Neural-network predictions for possibly hypothetical materials (not simulated directly).

ML-r2SCAN+rVV10 run on Cd(0001)/ML InSe contact finished: unrelaxed W_sep = 0.37 J/m2
ML-r2SCAN+rVV10 run on NiAl(110)/ML PtS₂ contact finished: unrelaxed W_sep = 1.35 J/m2